NbAu2 in I4/mmm, tetragonal
functional: ML-revTPSS
predicted band-gap energy: 0.00 eV

bcc niobium metal, dilute Ge solute
functional: ML-DFT-r2SCAN
solution energy referenced to the solute's elemental chemical potential: -1.02 eV

HfO2–BaO–ZrO2 glass (60 mol% HfO2, 36 mol% BaO, 4 mol% ZrO2)
functional: ML-r²SCAN+rVV10
remark: a learned potential made the glass
modulus of elasticity: 81 GPa

two-layer RbF(H2O)2
functional: ML-r²SCAN+rVV10
remark: this method failed a lab check
work of separation: 0.551 J m-2

Be4Te3S in P-4m2
functional: ML-DD-RSH-CAM with spin-orbit coupling
predicted band-gap energy: 2.60 eV

Si21P58O6H15 glass (at.%, 2.405 g/cc)
functional: ML-r²SCAN+rVV10
remark: a learned potential made the glass
ΔE_form: -0.10 eV/atom

CsSnSe3 in P-1, As on Se's site
functional: ML-r²SCAN+rVV10 with HSE06 band edges
remark: further charges may be stable
acceptor ionization energy (0/1-): 1.39 eV

MgGeAs2(100) [I-42d] on BiVO4(010) [Pbcn]
functional: ML-r²SCAN+rVV10 with HSE06 band edges
valence band offset of MgGeAs2 with respect to BiVO4: 2.81 eV

GeSb2Te4(0001) [R-3m]/CuInSe2(110) [I-42d] interface
functional: ML-r²SCAN+rVV10
remark: this method failed a lab check
work of separation: 0.30 J m-2

AgGaV2O7 in P-1
functional: ML-r²SCAN+U and HSE06
total (electronic + ionic) dielectric constant: 13.0

Al0.0625Ga0.9375As0.625P0.375/GaAs1−xPx (x = 0.3125) heterojunction, (001) orientation, at the in-plane lattice constant of GaAs
functional: ML-HSE06 + SOC
remark: this method failed a lab check
valence band offset of Al0.0625Ga0.9375As0.625P0.375 with respect to GaAs0.6875P0.3125: -0.05 eV

CuBe3 in Fmmm, orthorhombic
functional: ML-DFT-r2SCAN
plasma energy: 7.02 eV

Ta3B4–AlAs(001) interface
functional: ML-r²SCAN with HSE06 band edges
remark: this method failed a lab check
barrier height ΦBn: 0.86 eV

Li5InSe4 in P2_1/m, monoclinic
functional: ML-DFT-r2SCAN
total (electronic + ionic) dielectric constant: 12.9

I4/mcm TiSb2(101) on I-42d CuBSe2(110)
functional: ML-r²SCAN+rVV10 with HSE06 band edges
remark: this method failed a lab check
barrier height ΦBn: 1.43 eV

amorphous Ge55In7Se38
functional: ML-r²SCAN+rVV10
remark: a learned potential made the glass
density (d): 5.08 g/cc